Machine-learning estimates, not calculations

Within estimated HSE06, the complex formed by an Al-for-C substitution and a Cl interstitial defect in 4H-silicon carbide (remark: shallow levels aren't counted) is found to have a (2+/+) defect level above the top of the valence band of 0.63 eV.
The complex formed by a Li-for-Al substitution and an Al vacancy in theta-alumina was studied in ML-estimated HSE06 (remark: shallow levels aren't counted), where its (4-/5-) defect level above the top of the valence band equals 3.27 eV.